Estimated by a model fitted to DFT

Q: What does ML-predicted r2SCAN+rVV10 give for Pm-3m Pd3Sn(111) on P6422 TaSi2(0001)?
A: The work of separation per unit area is 3.48 J m⁻².

Task: estimate the ML-predicted r2SCAN+rVV10 result for Ba₃P₂O₈(0001) covered by SnO₂(101).
Answer: work of separation per unit area 0.57 J m⁻²

Task: estimate the ML-predicted r2SCAN+rVV10 result for P63/mmc Ru(0001) on R-3c GaF3(01-12) (remark: this method failed a lab check: work of separation).
Answer: work of separation per unit area 0.75 J m⁻²

Q: What does ML-predicted r2SCAN+rVV10 give for P63/mmc NiAs(10-11) on C2/m CoGe(100)?
A: The work of separation per unit area is 2.38 J m⁻².

Q: What does ML-predicted r2SCAN+rVV10 give for Cu₂ZnSiTe₄(110) covered by Fe(110) (remark: this method failed a lab check: work of separation)?
A: The work of separation per unit area is 1.21 J m⁻².

Task: estimate the ML-predicted r2SCAN+rVV10 result for cubic GaN(111)A covered by NdMg₂(111) (remark: this method failed a lab check: work of separation).
Answer: work of separation per unit area 3.37 J m⁻²

Q: What does ML-predicted r2SCAN+rVV10 give for Th₃N₄(0001) covered by NbAs(001) (remark: this method failed a lab check: work of separation)?
A: The work of separation per unit area is 3.22 J m⁻².

Task: estimate the ML-predicted r2SCAN+rVV10 result for TiRu(111) covered by SrPd₅(101̄0).
Answer: work of separation per unit area 4.52 J m⁻²

Q: What does ML-predicted r2SCAN+rVV10 give for β-Co(110) covered by Fe₃Al₂Si₄(010)?
A: The work of separation per unit area is 4.41 J m⁻².

Q: What does ML-predicted r2SCAN+rVV10 give for YZn(110) covered by ThGe(100)?
A: The work of separation per unit area is 1.89 J m⁻².

Task: estimate the ML-predicted r2SCAN+rVV10 result for IrO₂(110) covered by NbAs(001).
Answer: work of separation per unit area 4.26 J m⁻²

Q: What does ML-predicted r2SCAN+rVV10 give for P-3m1 Ni2In3(01-11) on I-4 Ni3P(110)?
A: The work of separation per unit area is 2.66 J m⁻².

Task: estimate the ML-predicted r2SCAN+rVV10 result for Fm-3m YH2(110) on R32 Ni3Se2(10-11).
Answer: work of separation per unit area 1.64 J m⁻²

Q: What does ML-predicted r2SCAN+rVV10 give for TaN(101̄1) (P6̄2m) covered by SrRuO₃(100)?
A: The work of separation per unit area is 3.03 J m⁻².

Q: What does ML-predicted r2SCAN+rVV10 give for Ti₂N(111) covered by PtGe(101)?
A: The work of separation per unit area is 3.73 J m⁻².

Q: What does ML-predicted r2SCAN+rVV10 give for BiOCl(001) covered by Re(0001) (remark: this method failed a lab check: work of separation)?
A: The work of separation per unit area is 0.47 J m⁻².

Task: estimate the ML-predicted r2SCAN+rVV10 result for ZrTe₅(010) covered by hexagonal YSi₂(112̄0).
Answer: work of separation per unit area 0.45 J m⁻²

Q: What does ML-predicted r2SCAN+rVV10 give for Mg(0001) covered by TiRu(110)?
A: The work of separation per unit area is 2.83 J m⁻².

Task: estimate the ML-predicted r2SCAN+rVV10 result for HoHg(100) covered by TbMg(100).
Answer: work of separation per unit area 2.93 J m⁻²

Q: What does ML-predicted r2SCAN+rVV10 give for Rh(111) on SrMoO3(110) (cubic perovskite structure) (remark: this method has passed no lab check, and failed one on pairs that react)?
A: The interface separation energy is 2.23 J m⁻².

Task: estimate the ML-predicted r2SCAN+rVV10 result for TaB(010) covered by Fe(110).
Answer: work of separation per unit area 5.84 J m⁻²

Q: What does ML-predicted r2SCAN+rVV10 give for WSe₂(0001) covered by Mo₃Si(100) (remark: this method failed a lab check: work of separation)?
A: The work of separation per unit area is 0.95 J m⁻².

Task: estimate the ML-predicted r2SCAN+rVV10 result for La₂Zr₂O₇(110) covered by RbLaO₂(101̄4).
Answer: work of separation per unit area 0.99 J m⁻²

Q: What does ML-predicted r2SCAN+rVV10 give for PtSe₂(0001) covered by LaSb(100)?
A: The work of separation per unit area is 0.68 J m⁻².